Estimated by a model fitted to DFT

Calculations on TiN (001) on a Mo-terminated MoB2 (0001) (rhombohedral MoB2 type) substrate with ML-r²SCAN+rVV10 (remark: this method has passed no lab check, and failed one on pairs that react) yield a work of separation of 2.8 J/m^2.
With ML-r²SCAN+rVV10, we obtain for the HfS2 (0001) [P-3m1]/BaO2 (001) [I4/mmm] interface a work of separation of 0.4 J/m^2.
Calculations on the Zr5Si3 (10-10) [P63/mcm]/Sc2O3 (110) [Ia-3] interface with ML-r²SCAN+rVV10 (remark: this method failed a lab check: work of separation) yield a work of separation of 1.9 J/m^2.
Calculations on the SrZnF4 (101) [I41/a]/TaBO4 (100) [I41/amd] interface with ML-r²SCAN+rVV10 yield a work of separation of 1.5 J/m^2.